Estimates for ideal, clean interfaces

{"formula": "TlF3(101) covered by fcc Co(110)", "xc": "estimated r²SCAN+rVV10", "remark": "this method failed a lab check: work of separation", "work of interfacial separation [J m⁻²]": 2.75}
{"formula": "GeS(100) covered by Tm(0001)", "xc": "estimated r²SCAN+rVV10", "remark": "this method failed a lab check: work of separation", "work of interfacial separation [J m⁻²]": 2.46}
{"formula": "Sr2SnS4(010) covered by B(11-20)", "xc": "estimated r²SCAN+rVV10", "work of interfacial separation [J m⁻²]": 1.48}
{"formula": "fcc Co(111) covered by PrB6(111)", "xc": "estimated r²SCAN+rVV10", "work of interfacial separation [J m⁻²]": 2.97}
{"formula": "C2/c Pd5B2(100) on P6/mmm ScB2(0001)", "xc": "estimated r²SCAN+rVV10", "work of interfacial separation [J m⁻²]": 4.06}
{"formula": "Pbam Y4C5(010) on I41/amd YVO4(100)", "xc": "estimated r²SCAN+rVV10", "remark": "this method failed a lab check: work of separation", "work of interfacial separation [J m⁻²]": 2.26}
{"formula": "Cmcm YSi(010) on P63/mmc PtSb(10-10)", "xc": "estimated r²SCAN+rVV10", "work of interfacial separation [J m⁻²]": 2.08}
{"formula": "Ni3Se2(01-12) covered by Ta2N(11-2-1)", "xc": "estimated r²SCAN+rVV10", "work of interfacial separation [J m⁻²]": 2.55}
{"formula": "Pt(001)/MgB2(10−11) stack", "xc": "estimated r²SCAN+rVV10", "remark": "this method has passed no lab check, and failed one on pairs that react", "work of separation (WoS) [J m⁻²]": 4.19}
{"formula": "P63/mmc MoSe2(0001) on P-4m2 InGaSb2(100) [zincblende (110)]", "xc": "estimated r²SCAN+rVV10", "work of interfacial separation [J m⁻²]": 0.26}
{"formula": "Fm-3m Co2MnSi(110) on Fd-3m ScNi2(110)", "xc": "estimated r²SCAN+rVV10", "work of interfacial separation [J m⁻²]": 4.04}
{"formula": "CoSn2(100) covered by Cr3C(001)", "xc": "estimated r²SCAN+rVV10", "work of interfacial separation [J m⁻²]": 3.68}
{"formula": "Na4OI2(001) covered by hexagonal BN(0001)", "xc": "estimated r²SCAN+rVV10", "work of interfacial separation [J m⁻²]": 0.2}
{"formula": "hexagonal CdS(10-10) covered by Pb3O4(110)", "xc": "estimated r²SCAN+rVV10", "work of interfacial separation [J m⁻²]": 0.43}
{"formula": "Rh(111) covered by TaSi2(10-10)", "xc": "estimated r²SCAN+rVV10", "work of interfacial separation [J m⁻²]": 4.82}
{"formula": "Bi2O2S(110) covered by Y4C5(100)", "xc": "estimated r²SCAN+rVV10", "remark": "this method failed a lab check: work of separation", "work of interfacial separation [J m⁻²]": 1.71}
{"formula": "Ba2SnO4(001) covered by Mo2GaC(0001)", "xc": "estimated r²SCAN+rVV10", "remark": "this method failed a lab check: work of separation", "work of interfacial separation [J m⁻²]": 1.25}
{"formula": "Pm-3m SrMg(111) on F-43m TiPtGe(110)", "xc": "estimated r²SCAN+rVV10", "remark": "this method failed a lab check: work of separation", "work of interfacial separation [J m⁻²]": 2.31}
{"formula": "Co(0001)/rock salt-type TaN(001) stack", "xc": "estimated r²SCAN+rVV10", "remark": "this method has passed no lab check, and failed one on pairs that react", "work of separation (WoS) [J m⁻²]": 3.92}
{"formula": "P63/mmc MnSb(10-11) on Fm-3m Pd(100)", "xc": "estimated r²SCAN+rVV10", "work of interfacial separation [J m⁻²]": 3.35}
{"formula": "HfSe2(0001) covered by BAs(111)B", "xc": "estimated r²SCAN+rVV10", "work of interfacial separation [J m⁻²]": 0.77}
{"formula": "ZnGeAs2(110) covered by KPrTe2(10-14)", "xc": "estimated r²SCAN+rVV10", "work of interfacial separation [J m⁻²]": 0.47}
{"formula": "Si(111) covered by AlB2(0001)", "xc": "estimated r²SCAN+rVV10", "remark": "this method failed a lab check: work of separation", "work of interfacial separation [J m⁻²]": 2.18}
{"formula": "hexagonal BN(0001) covered by Ni3Se2(01-12)", "xc": "estimated r²SCAN+rVV10", "remark": "this method failed a lab check: work of separation", "work of interfacial separation [J m⁻²]": 0.25}
{"formula": "I41/amd Mo2N(001) on R-3m NaRhO2(10-14)", "xc": "estimated r²SCAN+rVV10", "remark": "this method failed a lab check: work of separation", "work of interfacial separation [J m⁻²]": 3.46}
{"formula": "W5Si3(100) covered by Po(100)", "xc": "estimated r²SCAN+rVV10", "work of interfacial separation [J m⁻²]": 1.44}
{"formula": "BaCu4S3(010) covered by La2O2Se(0001)", "xc": "estimated r²SCAN+rVV10", "work of interfacial separation [J m⁻²]": 0.44}
{"formula": "HfTe2(0001) covered by Ca(100)", "xc": "estimated r²SCAN+rVV10", "work of interfacial separation [J m⁻²]": 1.32}
{"formula": "CaZrO3(010) covered by Nb2Se9(001)", "xc": "estimated r²SCAN+rVV10", "work of interfacial separation [J m⁻²]": 0.61}
{"formula": "Ba3TiS5(001) covered by ScS(100)", "xc": "estimated r²SCAN+rVV10", "remark": "this method failed a lab check: work of separation", "work of interfacial separation [J m⁻²]": 0.61}
{"formula": "rhombohedral Al2O3(0001) covered by MgAg(111)", "xc": "estimated r²SCAN+rVV10", "remark": "this method failed a lab check: work of separation", "work of interfacial separation [J m⁻²]": 2.49}
{"formula": "R-3m Bi4Se3(0001) on P21/m V2O5(001)", "xc": "estimated r²SCAN+rVV10", "remark": "this method failed a lab check: work of separation", "work of interfacial separation [J m⁻²]": 0.5}